Output of a DFT surrogate:

1. Ta11Al15SiO43 [P-3c1]: ML-DFT-r2SCAN shear modulus 125 GPa
2. Nb2NiO6 [P42/mnm]: ML-r2SCAN+U shear modulus 92 GPa
3. Zr3Ti11Nb6Al9Ni [P-6m2]: ML-DFT-r2SCAN shear modulus 67 GPa
4. Ge3Si3Y10 [P-62m]: ML-DFT-r2SCAN shear modulus 55 GPa
5. HfPd4Sb4Ti2 [I-42m]: ML-r2SCAN+rVV10 shear modulus 43 GPa
6. TaTi5Tl12AgO19 [I23]: ML-DFT-r2SCAN shear modulus 13 GPa
7. Ta2AlGa2Fe2Ge [P-31m]: ML-DFT-r2SCAN shear modulus 79 GPa
8. As2Cu2Fe3Ni3Ti2 [I-42d]: ML-DFT-r2SCAN shear modulus 62 GPa
9. Au2CCr6P [P4/mmm]: ML-DFT-r2SCAN shear modulus 88 GPa
10. K4LiNb5O15 [P-1]: ML-DFT-r2SCAN shear modulus 51 GPa
11. Ba5Co2Li2NbO13 [P1]: ML-r2SCAN+U shear modulus 48 GPa
12. LiIn2Ga [Fm-3m]: ML-DFT-r2SCAN shear modulus 8 GPa